Estimates, from a fitted model

Columns: ML-estimated atomic volume [Å³]; ML-estimated hardness [GPa]; ML-estimated formation enthalpy [eV/atom]; ML-estimated shear modulus [GPa]; ML-estimated room-temperature thermal conductivity [W/mK]
CrVW2O8: 10.7 13 -2.3 96 5.6
CuFe2S4O16: 12.5 5.1 -1.5 29.5 3.49
K2NaSc0.98Cr0.02F6: 15.1 2.1 -3.6 26.1 2.37
tetragonal Fe0.96Co0.04Se [P4/nmm]: 19.4 1.9 -0.36 19.1 4.14
Co0.0188Mn0.0012MoS2: 17.6 5.5 -1.0 39.2 65
Cd0.5Zn0.5S0.63Se0.37: 23 1.5 -0.9 23.1 3.91
TbKPO5: 14.1 4.5 -3.1 37.7 1.90
Ti3Au3O: 15.0 6.3 -1.0 61 2.99
K2CeAg3Se4: 26 1.1 -1.1 15.5 0.64
AsH8C2NS3: 12.5 1.2 -0.12 6.0 1.62
VBiPd: 19.8 2.8 -0.21 27.2 2.92
BaMnSnHgSe6: 28 1.7 -0.9 15.9 0.482
TeH9C3Se2I5: 21 1.1 -0.03 4.79 1.31
FeGe0.85P0.15: 13.0 9 -0.18 73 2.70
NiMgPr0.8Nd0.2: 22 3.4 -0.26 21.5 12.1
Ti5AlAs2: 16.1 10 -0.8 78 8.2
LiIrCl6: 23 1.3 -0.9 7.8 1.29
Na5Ho2Br3F26: 15.0 1.5 -2.3 11.6 0.82
Al2SiTe: 26 4.4 -0.28 30.1 12.4
tetragonal Tm3Si6N11 [P4bm]: 11.6 19 -1.5 109 8.1
LiSr4P6B3: 22 4.6 -0.9 27.1 2.18
LaAg2BiS3Cl2: 24 1.0 -1.1 19.8 0.425
Li5SiAs3: 17.5 4.6 -0.68 31.7 3.80
BaSr2Mn2Ge4O14: 13.7 6.8 -2.4 41.2 2.02